Surrogate-model predictions

Within ML-predicted HSE06, one Fe atom in an interstitial position and an extra Be atom between lattice sites side by side in cuprite Cu2O (remark: shallow levels aren't counted) is found to have a thermodynamic charge transition level (+2/+1) from the valence band of 0.92 eV. Silicon on the gallium site next to interstitial fluorine in β-Ga2O3 (space group C2/m) was studied in estimated HSE06 (remark: shallow levels aren't counted), where its thermodynamic charge transition level (+1/0) from the valence band equals 0.94 eV. Within estimated HSE06, Cd replacing a Hf atom paired with an extra, interstitial N atom in monoclinic HfO2 (remark: shallow levels aren't counted) is found to have a thermodynamic charge transition level (0/-1) from the valence band of 2.61 eV. A complex of Ca in place of one In atom and a C atom at an interstitial site in bixbyite In2O3 was studied in ML-estimated HSE06 (remark: shallow levels aren't counted), where its transition level above valence band (+3/+1) equals 2.36 eV.